Machine-learning estimates, not calculations

1. V₂AlC(101̄0) on a hexagonal MoS₂(0001) substrate: ML-r2SCAN+rVV10 (remark: this method failed a lab check: work of separation) work of separation 0.76 J/m²
2. Pm-3m HoTl(110) on Pnma Cd2GeAs4(001): ML-r2SCAN+rVV10 (remark: this method failed a lab check: work of separation) work of separation 1.47 J/m²
3. TeO₂(100) on an Ag₂BaSnSe₄(001) substrate: ML-r2SCAN+rVV10 work of separation 0.33 J/m²
4. Ca(111) on CoSi(001) (FeSi structure): ML-r2SCAN+rVV10 (remark: this method has passed no lab check, and failed one on pairs that react) work of separation 2.57 J/m²
5. PtSi(101) on a Lu(101̄0) substrate: ML-r2SCAN+rVV10 work of separation 3.79 J/m²
6. WSi₂(110) on a CaZnF₄(001) substrate: ML-r2SCAN+rVV10 (remark: this method failed a lab check: work of separation) work of separation 0.84 J/m²
7. NaNO₃(101̄4) on a Ba₃SiO₅(112) substrate: ML-r2SCAN+rVV10 work of separation 0.37 J/m²
8. α-W(110) on a SrMg₂As₂(101̄1) substrate: ML-r2SCAN+rVV10 (remark: this method failed a lab check: work of separation) work of separation 1.49 J/m²
9. Fm-3m ThGe(100) on Fm-3m PbS(100): ML-r2SCAN+rVV10 (remark: this method failed a lab check: work of separation) work of separation 1.65 J/m²
10. Cr₃Si(100) on an YNiBi(100) substrate: ML-r2SCAN+rVV10 (remark: this method failed a lab check: work of separation) work of separation 2.94 J/m²
11. Pm-3m Sc3InN(100) on Fm-3m VN(100): ML-r2SCAN+rVV10 work of separation 2.73 J/m²
12. CoPt(100) on an YB₄(110) substrate: ML-r2SCAN+rVV10 work of separation 4.16 J/m²